Estimated by a model fitted to DFT

| Crystal | Functional | Work of separation [J/m²] |
|---|---|---|
| I4/mmm titanium trialuminide (101)/P4/nmm Ta2Se(001) | estimated r2SCAN+rVV10 | 0.96 |